Task: estimate the ML-DFT-r2SCAN result for Zr6SnPbO16 (space group P-3m1, #164).
Answer: Fröhlich coupling constant α for holes 4.7

Q: What does ML-DFT-r2SCAN give for TlTiSn (space group P63/mmc)?
A: The ε″ (interband, 0.5 eV) is 44.0.

Task: estimate the ML-DFT-r2SCAN result for Cr10W (space group C2/m, #12).
Answer: v_m 4.23 km/s

Q: What does ML-DFT-r2SCAN give for La5Rh2O2 (space group P6mm, #183)?
A: The absorptive part ε_2 of the interband dielectric function averaged from 800 to 2500 nm is 32.2.

Task: estimate the ML-r2SCAN+rVV10 with HSE06 band edges result for the SiO2(101) [I-42d]/AgI(110) heterointerface, lattice match 2.
Answer: CBO (SiO2 relative to AgI) 2.13 eV

Q: What does ML-DFT-r2SCAN give for Mg4Zn3O7 (space group P-1, #2) (calculated at 300 K)?
A: The lattice component of thermal conductivity (κ_l) is 9.5 W/m-K.

Task: estimate the ML-vdW-DF-cx result for AlTe (space group Fm-3m, #225).
Answer: total magnetic moment per atom 0.000 Bohr magnetons per atom

Task: estimate the ML-DFT-r2SCAN result for MnHfSe3 (space group Cmcm, #63).
Answer: V/N 22.2 Å³/atom